WV$_2$Si$_6$ (space group No. 21) by ML-r²SCAN => bulk modulus B 207 GPa
BaSrBiTaO$_6$ (space group No. 7), at 300 kelvin by ML-r²SCAN => phonon thermal conductivity of the isotopically pure crystal 1.4 W/mK
Hf$_5$TiB$_4$ (space group No. 12) by ML-r²SCAN => intrinsic resistivity at 300 K 67 μΩ-cm
F-43m GaAs(111)B/P-42$_1$m BaS$_3$(100) stack by ML-r2SCAN+rVV10 with HSE06 band edges => E$_v$(film) - E$_v$(substrate) 1.1 eV
Hf$_6$YGa (space group No. 123) by ML-r²SCAN => formation energy -0.1 eV atom⁻¹
In0.5Ga0.5As0.9375P0.0625/Cd0.9375Mg0.0625S0.9375Se0.0625 on InP(110) by ML-HSE06 with spin–orbit coupling (remark: this method failed a lab check) => E$_v$(first layer) - E$_v$(second layer) 1.4 eV
BaFe$_2$(Mo$_2$O$_7$)F$_2$ (space group No. 59) by ML-r2SCAN+U => G-modulus 48 GPa
Be$_6$FeO$_8$ (space group No. 225), neutral Fe-site vacancy, Fe-rich regime by ML-r²SCAN => formation energy E$_f$ 8.5 eV
a-Si$_{19.3}$Al$_{6.7}$Zr$_{4.9}$B$_{4.2}$O$_{64.9}$ by ML-r2SCAN with HSE06's shift (remark: a learned potential made the glass; this method failed a lab check) => estimated Tauc band gap 5.9 eV
Ca2HfO4 (space group Amm2) by ML-r2SCAN+rVV10 => electron effective mass 0.7 m₀
β-Ga$_2$O$_3$(001) with a Nb$_4$N$_5$ overlayer by ML-r²SCAN => interfacial energy 0.8 J/m²
SrCaH$_4$ (space group No. 36) by ML-HSE => estimated VBM–CBM gap 3.6 eV
P2$_1$/c La$_2$Si$_2$O$_7$(011)/Fm-3m CeO$_2$(111) stack by ML-r2SCAN+rVV10 with HSE06 band edges => E$_v$(film) - E$_v$(substrate) 0.5 eV
Ca$_2$AgAl (space group No. 11), (3 0 1) surface by ML-r²SCAN => surface energy γ 0.7 J/m²
Na$_7$LiMg$_4$Ge$_4$Se$_{16}$ (space group No. 5) by ML-r²SCAN => estimated VBM–CBM gap 2.3 eV
amorphous Si66Fe34 oxynitride with 57% N by ML-r2SCAN+rVV10 (remark: a learned potential made the glass) => Young's modulus of elasticity 151 GPa